Crystal; Space group; Functional; Phonon free energy Fph(50 K) [meV/atom]
YZn2Si2; P4/nmm; ML-r2SCAN; 34.5
Na5ZnSiAs3Se3S7; Cm; ML-r2SCAN; 33.2
Cs3PO4; P63; ML-r2SCAN; 57.1
SrLa2CoO6; P-1; ML-r2SCAN+U; 56.1
TiEu2(CN2)Cl3; Fd-3m; ML-r2SCAN; 57.4
CuInCr4Se8; F-43m; ML-r2SCAN; 31.5
CaGeRuO5; C2/c; ML-r2SCAN; 70.6
Bi2Al4O9; P-3c1; ML-r2SCAN; 75.8
Rb2Te2; P-62m; ML-r2SCAN+rVV10; 10.2
Mg2NiTa2O8; C2/c; ML-r2SCAN+U; 71.4
CuAg2; C2/c; ML-r2SCAN; 20.9
La2InGe2; P4/mbm; ML-r2SCAN; 19.1